{"formula": "Na2PbCl6", "sg": "Fm-3m", "xc": "ML-DFT-HSE06", "estimated bandgap [eV]": 2.32}
{"formula": "Fe3MnTe4", "sg": "P-43m", "xc": "ML-DFT-r2SCAN", "remark": "without LO-TO splitting", "maximum zone-center phonon frequency (no LO-TO splitting) [cm-1]": 232}
{"formula": "Th2ZrBi3", "sg": "P-3m1", "xc": "ML-DFT-r2SCAN", "formation energy per atom [eV per atom]": -0.59}
{"formula": "Pd3Tc on amorphous HfO2", "xc": "ML-DFT-r2SCAN", "remark": "a learned potential made the glass; this method failed a lab check", "eWF [eV]": 4.61}
{"formula": "MgMn4N5", "sg": "Immm", "xc": "ML-r2SCAN, quasi-harmonic to first order", "mean linear thermal expansion coefficient at room temperature from r2SCAN [10⁻⁶/K]": 9.6}
{"formula": "monolayer WSSe (S side down) on Ti2CCl2", "xc": "ML-r2SCAN+rVV10", "unrelaxed W_sep [J m-2]": 0.29}
{"formula": "rynersonite (CaTa2O6)", "case": "H interstitial (H_i)", "xc": "an ML model of the study of a defect (r2SCAN, against HSE06's band edges)", "remark": "further charges may be stable", "defect formation energy E_f (EF at midgap, most favorable chemical potentials) [eV]": -0.17}
{"formula": "La3Y13O24", "sg": "C2", "case": "at 300 K", "xc": "ML-DFT-r2SCAN", "lattice thermal conductivity κ_pure of isotopically pure material [W/m·K]": 8.0}
{"formula": "AlTaWO7", "sg": "P6_3mc", "xc": "ML-r2SCAN+rVV10", "bulk elastic modulus [GPa]": 123}
{"formula": "GaAs/GaAs, strained to GaAs (001)", "xc": "ML-HSE06 + SOC", "remark": "this method failed a lab check", "conduction band lineup (second layer measured from the first layer) [eV]": 0.00}
{"formula": "CePtAl4Ge2", "sg": "I4/mmm", "xc": "ML-DFT-r2SCAN", "bulk elastic modulus [GPa]": 95}
{"formula": "Rh", "case": "N in dilute solid solution", "xc": "ML-DFT-r2SCAN", "enthalpy of dissolution of the solute from its elemental form [eV]": 1.91}
{"formula": "InCaF5", "sg": "P21/c", "xc": "ML-DFT-r2SCAN", "shear modulus of elasticity [GPa]": 28.2}
{"formula": "Ti3N4(100) surface", "sg": "Pnma", "xc": "ML-r2SCAN+rVV10", "ionisation energy [eV]": 5.95}
{"formula": "MgSe0.6875S0.3125/Al0.375In0.625As, strained to InP (001)", "xc": "ML-HSE06 + SOC", "remark": "this method failed a lab check", "valence band lineup (first layer measured from the second layer) [eV]": -1.81}
{"formula": "Si24Zr14.7O29.4N31.9 glass", "xc": "ML-r2SCAN+rVV10", "remark": "a learned potential made the glass", "mass density [g/cc]": 3.94}
{"formula": "C22H22O4", "sg": "P-1", "xc": "ML-r2SCAN+rVV10", "electron effective mass [m₀]": 5.7}
{"formula": "LaPd3/GaAs(100) interface", "xc": "ML-r2SCAN with HSE06 band edges", "remark": "this method failed a lab check", "electron injection barrier [eV]": 0.56}
{"formula": "Cd(0001)/ML SnS", "xc": "ML-r2SCAN+rVV10", "unrelaxed W_sep [J m-2]": 0.52}
{"formula": "GaN/GaN on GaN(0001)", "xc": "ML-HSE06 + SOC", "remark": "this method failed a lab check", "valence band lineup (first layer measured from the second layer) [eV]": 0.00}
{"formula": "TiRu/diamond(100) interface", "xc": "ML-DFT-r2SCAN", "interfacial energy per unit area (γ_int) [J m-2]": 3.78}
{"formula": "ZrTi2Zn3Co3Sn6", "sg": "R3m", "xc": "ML-r2SCAN+rVV10", "estimated bandgap [eV]": 0.00}
{"formula": "Ag(001) on SrMoO4(112) (scheelite structure)", "xc": "ML-r2SCAN+rVV10", "remark": "this method failed a lab check", "interfacial cleavage energy [J m-2]": 0.59}
{"formula": "Zr2Ni2Cu5(100) surface", "sg": "C2/m", "xc": "ML-DFT-PBEsol", "specific surface energy [J m-2]": 1.99}